Estimates for ideal, clean interfaces

According to ML-predicted r²SCAN+rVV10, PtSi(011)/AgGaS<sub>2</sub>(103) (remark: this method failed a lab check: work of separation) has a work of separation of 1.42 J/m².
According to ML-predicted r²SCAN+rVV10, Cu(111)/NbAs(001) has a work of separation of 3.92 J/m².
At the ML-predicted r²SCAN+rVV10 level, Ni<sub>3</sub>P(110)/VTc(111) shows a work of separation of 4 J/m².
According to ML-predicted r²SCAN+rVV10, Pd<sub>4</sub>Se(001)/Re(10-11) has a work of separation of 5.11 J/m².